A machine-learned model estimated all of the following values to approximate the stated functional; they are not calculations or measurements. Some random noise has been added.

In estimated r2SCAN+rVV10, the interfacial work of separation (both surfaces relaxed, impurity retained by the one that binds it more strongly) associated with an overlayer of Pd (111) on ZrO₂ (001) (tetragonal zirconia type) with 1.0e15 atoms/cm² of O at the buried interface (remark: this method failed a lab check: a work of adhesion's change between two substrates) is 0.96 J/m^2.
For the work of separation for a layer of Au (001) on a substrate of CrB-type TaB (101) with 3.8e14 atoms/cm² of F sandwiched between them (remark: not checked against measurements), the estimated r²SCAN value is 1.53 J/m^2.
Here the relaxed film-substrate work of separation for the Pd (001)/lithiophosphate-type Li₃PO₄ (010) junction incorporating 0.17 ML of N (remark: not checked against measurements) is given by estimated r²SCAN as 0.3 J/m^2.
[estimated r2SCAN+rVV10] The relaxed work of separation for an overlayer of In (101) on Sr-terminated cubic perovskite-type SrVO₃ (001) with 8.2 B atoms per square nanometre at the buried interface (remark: this method has passed no lab check, and failed one on pairs that react) is 0.68 J/m^2.
We consider TiN (001) deposited over Zr at a dose of 8.4e14 cm^-2 on TiSi₂ (001) (C49 type) (remark: this method has passed no lab check, and failed one on pairs that react), for which the estimated r2SCAN+rVV10 impurity-modified work of separation is about 2.5 J/m^2.
Question: For a film of TiN (001) on molybdenum disilicide-type WSi₂ (001) with a sheet density of 4.9e14 O atoms per cm² at the interface (remark: this method has passed no lab check, and failed one on pairs that react), what is the work of separation (relaxed, with the impurity staying on whichever surface gives the lower energy) in estimated r2SCAN+rVV10? Answer: 2.2 J/m^2.
In this work, the relaxed adhesion energy (work per area to split the interface, minimized over which surface keeps the impurity) for Ag (111) on rutile-type RuO₂ (101) with 3.1 atoms of F per square nanometre trapped beneath the film (remark: this method has passed no lab check, and failed one on pairs that react) at the estimated r2SCAN+rVV10 level is 1.27 J/m^2.
For the film-substrate work of separation (including relaxation, with the impurity remaining on the surface where it is more stable) of Al (111)/CrB-type TaB (111) with Zr at 4.9 atoms per nm² between film and substrate (remark: this method has passed no lab check, and failed one on pairs that react), estimated r2SCAN+rVV10 yields 3.60 J/m^2.
Question: For the In (101)/ZrO₂ (111) (baddeleyite type) interface after the addition of F at 0.25 monolayer coverage (remark: not checked against measurements), what is the relaxed separation work (lower of the values for leaving the impurity on the film or on the substrate) in estimated r²SCAN? Answer: about 0.6 J/m^2.
The table lists the estimated r2SCAN+rVV10 separation energy per unit area (after relaxation, impurity kept on the side that minimizes the energy) for the RuAl (110)/orthorhombic perovskite-type YAlO₃ (100) interface after the addition of an amount of N equivalent to 0.42 ML (remark: this method failed a lab check: a work of adhesion's change between two substrates) as 1.4 J/m^2.
The relaxed work of separation (cost per unit area of detaching the film, with the impurity on the more favourable face) obtained with estimated r2SCAN+rVV10 for Tl (0001)/rhombohedral MoB2-type MoB₂ (011̄2) with N at 1.42 monolayer coverage between film and substrate (remark: this method has passed no lab check, and failed one on pairs that react) is 1.2 J/m^2.
Here the film-substrate work of separation (including relaxation, with the impurity remaining on the surface where it is more stable) for CoAl (110) on Mo-terminated A15-type Mo₃Si (001) with 12.6 atoms/nm² of O where the two meet (remark: not checked against measurements) is given by estimated r²SCAN as about 1.4 J/m^2.
The value we adopt for the estimated r2SCAN+rVV10 relaxed work of separation (cost per unit area of detaching the film, with the impurity on the more favourable face) of fluorite-type CaF₂ (111) coated with Co (0001), with 6.6 atoms of Cl per square nanometre at the boundary (remark: this method failed a lab check: a work of adhesion's change between two substrates) is 0.4 J/m^2.
The estimated r2SCAN+rVV10 result for the work of separation after relaxation of the Os (0001)/caesium chloride-type RuSi (110) junction incorporating 7.2 H atoms per square nanometre (remark: this method has passed no lab check, and failed one on pairs that react) is 3.26 J/m^2.
